Surrogate-model predictions

P63/mmc Ti(0001) on Pbcn W2C(010) by ML-predicted r2SCAN+rVV10 => work of separation W_sep 5.69 J/m²
Cmcm ZrSi(111) on P4/nmm LaOBr(001) by ML-predicted r2SCAN+rVV10 (remark: this method failed a lab check: work of separation) => work of separation W_sep 0.47 J/m²
Pm-3m VRh3(100) on Pm-3m MgPd(110) by ML-predicted r2SCAN+rVV10 => work of separation W_sep 3.44 J/m²
YNi2(110)/Bi12GeO20(110) interface by ML-predicted r2SCAN+rVV10 (remark: this method failed a lab check: work of separation) => work of separation W_sep 3.39 J/m²
WC(10-10)/Mo2GaC(10-12) interface by ML-predicted r2SCAN+rVV10 => work of separation W_sep 3.95 J/m²
Nb5Te4(100)/Sr2SnS4(010) interface by ML-predicted r2SCAN+rVV10 (remark: this method failed a lab check: work of separation) => work of separation W_sep 0.67 J/m²
Hf5Te4(110)/YB2(11-20) interface by ML-predicted r2SCAN+rVV10 => work of separation W_sep 1.65 J/m²
Pm-3n Nb3Au(110) on Imm2 Cu2SnTe3(010) by ML-predicted r2SCAN+rVV10 => work of separation W_sep 2.68 J/m²
Mg2NF(101)/RbDyO2(10-11) interface by ML-predicted r2SCAN+rVV10 => work of separation W_sep 0.8 J/m²
SrNbO3(100)/NaBr(110) interface by ML-predicted r2SCAN+rVV10 (remark: this method failed a lab check: work of separation) => work of separation W_sep 1.06 J/m²
Zr5Te6(10-11)/ZnAl2Te4(100) interface by ML-predicted r2SCAN+rVV10 (remark: this method failed a lab check: work of separation) => work of separation W_sep 0.62 J/m²
CuPd(110) on Al-ended Ti3AlC2(0001) (312 MAX structure) by ML-predicted r2SCAN+rVV10 (remark: this method has passed no lab check, and failed one on pairs that react) => work of separation W_sep 3.98 J/m²
LaN(100)/RbAlF4(111) interface by ML-predicted r2SCAN+rVV10 => work of separation W_sep 0.73 J/m²
Be(0001)/MnO2(100) interface by ML-predicted r2SCAN+rVV10 (remark: this method failed a lab check: work of separation) => work of separation W_sep 2.33 J/m²
bcc W(110)/HoMg(100) interface by ML-predicted r2SCAN+rVV10 => work of separation W_sep 3.22 J/m²
TaIrTe4(001)/ScS(100) interface by ML-predicted r2SCAN+rVV10 => work of separation W_sep 0.56 J/m²
NiSb(10-11)/CoSi2(111) interface by ML-predicted r2SCAN+rVV10 => work of separation W_sep 2.5 J/m²
cubic C(100)/Sr4As2O(001) interface by ML-predicted r2SCAN+rVV10 => work of separation W_sep 0.95 J/m²
ThSe2(001)/SiO2(100) [P43212] interface by ML-predicted r2SCAN+rVV10 => work of separation W_sep 2.26 J/m²
Cu(110)/Ag2ZnSnS4(103) interface by ML-predicted r2SCAN+rVV10 (remark: this method failed a lab check: work of separation) => work of separation W_sep 1.79 J/m²
Tl(0001)–Mo-terminated Mo3Si(110) interface by ML-predicted r2SCAN+rVV10 (remark: this method has passed no lab check, and failed one on pairs that react) => work of separation W_sep 2.23 J/m²
Pm-3m HoHg(100) on I41/a BaWO4(001) by ML-predicted r2SCAN+rVV10 (remark: this method failed a lab check: work of separation) => work of separation W_sep 1.61 J/m²
Fm-3m AcH2(111) on Pm-3m Ni3Si(111) by ML-predicted r2SCAN+rVV10 => work of separation W_sep 2.38 J/m²
GdVO4(110)/4H SiC(10-10) interface by ML-predicted r2SCAN+rVV10 => work of separation W_sep 2.23 J/m²
NdS(100)/Au(111) interface by ML-predicted r2SCAN+rVV10 => work of separation W_sep 1.75 J/m²
Ti3Al(0001)/YB6(111) interface by ML-predicted r2SCAN+rVV10 => work of separation W_sep 4.09 J/m²
Hf3Ge2(100)/KH(110) interface by ML-predicted r2SCAN+rVV10 (remark: this method failed a lab check: work of separation) => work of separation W_sep 1.02 J/m²
Ta2C(0001)/BeO(0001)B interface by ML-predicted r2SCAN+rVV10 (remark: this method failed a lab check: work of separation) => work of separation W_sep 2.1 J/m²
Re(10-11)/B(10-11) interface by ML-predicted r2SCAN+rVV10 (remark: this method failed a lab check: work of separation) => work of separation W_sep 4.91 J/m²
Fm-3m Cu(110) on P4/nmm InBi(001) by ML-predicted r2SCAN+rVV10 => work of separation W_sep 1.54 J/m²
InBO3(10-11)/TiS3(001) interface by ML-predicted r2SCAN+rVV10 => work of separation W_sep 0.35 J/m²
Ta(110)–ε-TaN-structured TaN(11−20) interface by ML-predicted r2SCAN+rVV10 (remark: this method has passed no lab check, and failed one on pairs that react) => work of separation W_sep 4.21 J/m²